# Machine-learning estimates (not first-principles results)

With an ML model of a dielectric-dependent hybrid + spin-orbit coupling, we obtain for the Ba0.5Sr0.5ZrO3/YLuO3 heterojunction (substrate: PrScO3(001)) (remark: this method failed a lab check) an electron barrier from Ba0.5Sr0.5ZrO3 into YLuO3 of 1.73 eV.